Output of a DFT surrogate for materials that may not exist (not first-principles results):

Compound & Symmetry & Functional & Energy of formation [eV/atom] \\
\hline
Lu$_{3}$ScMnGa$_{8}$Pd$_{3}$ & P1, #1 & ML-PBEsol & -0.6 \\